These calculated values have been blurred a little, so none is exact

We ran approximate HSE06 on the O_i-O_i complex in ferroelectric orthorhombic HfO2 and found that its transition level below conduction band (+2/0) is 4.55 eV.
We ran approximate HSE06 on a complex of a carbon atom occupying a nitrogen site and fluorine replacing a nitrogen atom in wurtzite GaN in P63mc and found that its transition level above valence band (+2/+1) is -0.07 eV.